ML-DD-RSH-CAM gives the point defect H_i in MoSeS in No. 164 (remark: further charges may be stable) a transition level ε(0/+1) measured from the VBM of 0.9 eV. ML-HSE06 gives C12H8O10S2W2 in P-1 an estimated band gap of 3.4 eV. ML-HSE06 gives a (201) slab of Ag2GeSe2S in No. 36 (from the bulk band edges) an ionisation energy of 6.0 eV. ML-r2SCAN predicts that CaBa2Zn in No. 99 has an estimated band gap of 0.0 eV. ML-r2SCAN+rVV10 gives melt-quenched amorphous La2O3-ZrO2 (41.3 mol% ZrO2, balance La2O3) (remark: a learned potential made the glass) an E-modulus of 89 GPa. ML-r2SCAN gives Sr3Ru2O9 in No. 2 (remark: without LO-TO splitting) an ω_max(Γ) of 812 cm⁻¹. ML-r2SCAN+rVV10 gives melt-quenched amorphous Ge35Se31Sn9Te25 (remark: a learned potential made the glass) a ΔEf of -0.1 eV per atom. ML-r2SCAN+rVV10 gives melt-quenched amorphous Si0.86Al0.08Ba0.06O1.9 (remark: a learned potential made the glass) an E-modulus of 64 GPa. ML-r2SCAN gives melt-quenched amorphous Si0.81Ta0.15Ti0.04O2.075 (remark: a learned potential made the glass) an estimated energy gap including band tails of 4.1 eV. ML-r2SCAN predicts that the (101) surface of HfCu4Ni2Ir in P42/mmc has an adsorption energy E_ads of Cl at the r2SCAN level of -2.1 eV. ML-r2SCAN gives a-Ta0.75Y0.25 (remark: a learned potential made the glass; the modulus is about 15% above a fully relaxed glass's) an E-modulus of 84 GPa. ML-HSE06+SOC gives the junction between AlAs and In0.4375Al0.25Ga0.3125P, strained to In0.2Ga0.8As (001) (remark: this method failed a lab check) a VBO (first layer − the second layer) of 0.0 eV. ML-r2SCAN+rVV10 gives the (001) surface of MgAuInS2 in P4/nmm a surface energy of 0.3 J m-2. ML-r2SCAN+rVV10 gives monolayer GaTe on Cd(10-10) an ideal work of separation (unrelaxed) of 0.3 J m-2. ML-r2SCAN gives melt-quenched amorphous Zn0.7Zr0.19Mg0.11OxNy (N/(N+O) = 0.57) (remark: a learned potential made the glass) a static relative permittivity of 17. ML-r2SCAN+rVV10 gives Ca3GeO4I2 in No. 2 a modulus of elasticity in shear of 17 GPa. ML-r2SCAN with HSE06 band edges gives Nb3Sn on F-terminated diamond(001) (remark: this method failed a lab check) an n-SBH of 0.8 eV. an ML model of the study of a defect (r2SCAN, against HSE06's band edges, with one trapped carrier's self-interaction removed) predicts that the point defect H_i in RbNbO3 in No. 99 (remark: further charges may be stable) has an E_form (mid-gap Fermi level, growth conditions favoring the defect) of -0.1 eV. ML-r2SCAN predicts that the Hf_Pt–Pt_Hf double antisite in Hf2Pt12P7 in No. 174 (charge: 0) has a site-exchange energy for two neighboring atoms of 1.2 eV. ML-r2SCAN+rVV10 predicts that the GeAs2 bilayer (remark: this method failed a lab check) has an interlayer separation energy of 0.32 J m-2. ML-r2SCAN gives the a-Al2O3–crystalline Ni3Al interface, with 7 O/nm² at the interface (remark: a learned potential made the glass; this method failed a lab check) an eWF of 5.5 eV. ML-r2SCAN gives the neutral point defect v_Bi in BiGaSnO5 in No. 15 (Bi-rich) a defect formation energy of 6.8 eV. ML-HSE06+SOC gives In0.375Ga0.625As/Al0.5Ga0.5Sb on InP(001) (remark: this method failed a lab check) a CBO (second layer − the first layer) of 0.9 eV. ML-r2SCAN gives Nb6B5 in No. 12 a bulk resistivity at room temperature of 18 micro-ohm cm. ML-r2SCAN with HSE06's shift predicts that amorphous Sb48As19S33 (remark: a learned potential made the glass; this method failed a lab check) has an estimated Tauc gap energy ET of 0.6 eV. ML-r2SCAN gives amorphous Hf56Y37Ti7 oxide (remark: a learned potential made the glass) a static relative permittivity of 20. ML-r2SCAN+U predicts that a (001) slab of CaTa3O8 in No. 12 (from the bulk band edges) has an ionisation energy of 3.1 eV. ML-r2SCAN+rVV10 gives CuW2O7 in No. 15 a ΔEf of -2.0 eV per atom. ML-r2SCAN with HSE06 band edges predicts that the point defect H_C in C14H16N2O5S in No. 2 (in the growth that favours it most) (remark: further charges may be stable) has a formation energy with the Fermi level at midgap of 1.1 eV. ML-r2SCAN predicts that melt-quenched amorphous Ta0.3Zn0.1Te0.6 (remark: a learned potential made the glass) has a static relative permittivity of 20. ML-r2SCAN+rVV10 predicts that the neutral point defect v_Te in NaScTe2 in No. 166 (Te-rich) has a defect formation energy of 3.8 eV. ML-r2SCAN+rVV10 with HSE06 band edges predicts that CuPd(110)/TiO2-ended BaTiO3(001) has an n-SBH of 0.2 eV.